Crystal; Symmetry; System; Theory; Result
monoclinic AgCs3Ga3InTe6; C2, no. 5; -; ML-r²SCAN; mean κ_lat at 300 K with no phonon–isotope scattering (r2SCAN phonon BTE) 0.33 W/mK
triclinic Cu2O5Ti2; P-1, no. 2; T = 300 K; ML-r²SCAN; k_L (no isotope scattering) 2.95 W/mK
trigonal B2CaN4Si; P-3m1, no. 164; T = 300 K; ML-r²SCAN; k_L (no isotope scattering) 40 W/mK
tetragonal Be2SSe; P-4m2, no. 115; temperature: 300; ML-r2SCAN+rVV10; mean κ_lat at 300 K with no phonon–isotope scattering (r2SCAN phonon BTE) 107 W/mK